{"formula": "Y3BeN", "sg": "Cmmm", "xc": "ML-r²SCAN", "elastic tensor component C12 [GPa]": 41}
{"formula": "calcium nickel hydride Ca2NiH", "sg": "R3m", "xc": "ML-r²SCAN+rVV10", "elastic tensor component C12 [GPa]": 27}
{"formula": "magnesium bismuth antimonide Mg8Bi3Sb3", "sg": "C2", "xc": "ML-r²SCAN+rVV10", "elastic tensor component C12 [GPa]": 33}
{"formula": "Ir6Cd2B", "sg": "R-3m", "xc": "ML-r²SCAN", "elastic tensor component C12 [GPa]": 193}
{"formula": "Gd2Ge2Te7", "sg": "P1", "xc": "ML-r²SCAN", "elastic tensor component C12 [GPa]": 17}
{"formula": "YPtAl4 intermetallic", "sg": "Cmcm", "xc": "ML-r²SCAN", "elastic tensor component C12 [GPa]": 51}
{"formula": "NbBe12 intermetallic", "sg": "Cmcm", "xc": "ML-r²SCAN", "elastic tensor component C12 [GPa]": 25}
{"formula": "Au3Al13 intermetallic", "sg": "Amm2", "xc": "ML-r²SCAN", "elastic tensor component C12 [GPa]": 76}
{"formula": "Y3Pd2Cu intermetallic", "sg": "P4/mmm", "xc": "ML-r²SCAN", "elastic tensor component C12 [GPa]": 67}
{"formula": "LaMn2Ni9 intermetallic", "sg": "P4/mmm", "xc": "ML-r²SCAN", "elastic tensor component C12 [GPa]": 123}
{"formula": "TePdAl3", "sg": "Cmcm", "xc": "ML-r²SCAN", "elastic tensor component C12 [GPa]": 53}
{"formula": "lanthanum magnesium manganese silicide LaMgMn10Si4", "sg": "P-4m2", "xc": "ML-r²SCAN", "elastic tensor component C12 [GPa]": 22}
{"formula": "strontium nickel silicide SrNi4Si6", "sg": "I-42m", "xc": "ML-r²SCAN", "elastic tensor component C12 [GPa]": 94}
{"formula": "BaTm14Mg intermetallic", "sg": "R-3m", "xc": "ML-r²SCAN", "elastic tensor component C12 [GPa]": 23}
{"formula": "Mg2PbBi2 intermetallic", "sg": "P-3m1", "xc": "ML-r²SCAN+rVV10", "elastic tensor component C12 [GPa]": 30}
{"formula": "BaAg5 intermetallic", "sg": "Cm", "xc": "ML-r²SCAN", "elastic tensor component C12 [GPa]": 45}
{"formula": "Sc18SnAs2C6Se9", "sg": "R3m", "xc": "ML-r²SCAN", "elastic tensor component C12 [GPa]": 54}
{"formula": "Mg6Sc5MnZnIn6", "sg": "R3m", "xc": "ML-r²SCAN", "elastic tensor component C12 [GPa]": 40}
{"formula": "CsAl7O2N6", "sg": "I-4m2", "xc": "ML-r²SCAN+rVV10", "elastic tensor component C12 [GPa]": 83}
{"formula": "ScMgPtGa intermetallic", "sg": "F-43m", "xc": "ML-r²SCAN", "elastic tensor component C12 [GPa]": 101}
{"formula": "Sc2PdGa intermetallic", "sg": "P4/mmm", "xc": "ML-r²SCAN", "elastic tensor component C12 [GPa]": 82}
{"formula": "LaLi5In intermetallic", "sg": "R-3", "xc": "ML-r²SCAN", "elastic tensor component C12 [GPa]": 13}
{"formula": "La2VSb2", "sg": "P63/mmc", "xc": "ML-r²SCAN+rVV10", "elastic tensor component C12 [GPa]": 47}
{"formula": "Ti9In10Ir5", "sg": "Pmmm", "xc": "ML-r²SCAN", "elastic tensor component C12 [GPa]": 89}
{"formula": "Sc2MgSi3", "sg": "Fmmm", "xc": "ML-r²SCAN", "elastic tensor component C12 [GPa]": 52}
{"formula": "gallium ytterbium copper phosphide GaYbCu2P2", "sg": "P-3m1", "xc": "ML-r²SCAN", "elastic tensor component C12 [GPa]": 71}
{"formula": "Ba4Ca6Si2Pt5", "sg": "C2/m", "xc": "ML-r²SCAN", "elastic tensor component C12 [GPa]": 26}
{"formula": "TiNi9Sn2 intermetallic", "sg": "P4/mmm", "xc": "ML-r²SCAN", "elastic tensor component C12 [GPa]": 153}
{"formula": "Tc15Ag5Sn6As4Pd5", "sg": "Fmmm", "xc": "ML-r²SCAN", "elastic tensor component C12 [GPa]": 120}
{"formula": "zinc tin sulfide ZnSnS", "sg": "Pm-3m", "xc": "ML-r²SCAN+rVV10", "elastic tensor component C12 [GPa]": 41}
{"formula": "Fr2BeF4", "sg": "Pnma", "xc": "ML-r²SCAN", "elastic tensor component C12 [GPa]": 21}
{"formula": "K3H27C15N14O20", "sg": "P-1", "xc": "ML-r²SCAN+rVV10", "elastic tensor component C12 [GPa]": 19}